Calculated results with some random noise added

Calculations on B on the C site paired with a C vacancy carrying total charge -1 in SiC (space group P63mc) (4H) with approximate HSE06 yield a migration energy (within the (0 0 1) plane) of 4.06 eV.

Calculations on the Lu_Hf-Y_Hf complex in monoclinic HfO2 with approximate HSE06 (remark: the host may rearrange around Lu_Hf–Y_Hf(+1); the host may rearrange around Y_Hf(+1)) yield a pair binding energy (Lu_Hf(0) + Y_Hf(+1) → Lu_Hf–Y_Hf(+1)) of 0.76 eV.

With approximate HSE06, we obtain for Al at a Si site beside an Al atom occupying a Si site in quartz (SiO2) (space group P3221) a binding energy, neutral complex from neutral partners of 0.05 eV.

Calculations on C on Al's site next to Zr on Al's site in α-Al2O3 with approximate HSE06 (remark: C_Al–Zr_Al(-2) has rearranged away from the named sites; the host may rearrange around C_Al–Zr_Al(-2); C_Al–Zr_Al(-3) has rearranged away from the named sites; the host may rearrange around C_Al–Zr_Al(-3)) yield a -2/-3 charge-state transition energy above the VBM of 5.83 eV.

With approximate r2SCAN, we obtain for interstitial Sn in the 0 charge state in Si3N4 (β-phase) a migration barrier (along [0 0 1]) of 0.15 eV.

Calculations on the Ge_Ga-S_O complex in beta-Ga2O3 (space group C2/m) with approximate HSE06 yield a binding energy associated with Ge_Ga(+1) + S_O(+2) → Ge_Ga–S_O(+3) of -0.92 eV.

With approximate HSE06, we obtain for Hf in place of one Ge atom paired with a N_O substitution in alpha-quartz GeO2 a (0/-1) level measured from the valence band maximum of 4.41 eV.

Calculations on the Na_Mg-Ti_Mg pair in rock-salt MgO with approximate HSE06 yield a transition level below conduction band (+1/0) of 3.4 eV.

With approximate HSE06, we obtain for the nearest-neighbour pair of a single B atom replacing N and the Al_B substitutional defect in bulk hexagonal BN a location of ε(0/-1) above the valence band edge of 3.7 eV.

Calculations on the V_Ge-V_Ge pair in SiGe, ordered as zinc blende (the real alloy is random) with approximate HSE06 (remark: v_Ge–v_Ge(-1) can rearrange into a lower defect; v_Ge–v_Ge(-2) can rearrange into a lower defect; a lower state of v_Ge–v_Ge(-2) may be missing) yield a transition level above valence band (-1/-2) of 0.82 eV.

Calculations on the Cl_Se substitutional defect immediately neighbouring the Se vacancy in bulk 2H-WSe2 with approximate HSE06 yield a (+1/0) level measured from the valence band maximum of 0.02 eV.

With approximate HSE06, we obtain for the S_N-Zn_Ga pair in wurtzite GaN a neutral complex dissociation energy of 3.94 eV.